Estimated by a model fitted to DFT

Within ML-predicted HSE06, substitutional Cl on the N site and the Sc_Ga substitutional defect side by side in wurtzite GaN is found to have an energy lowering upon pairing, Cl_N(+2) + Sc_Ga(0) → Cl_N–Sc_Ga(+2) of 0.18 eV.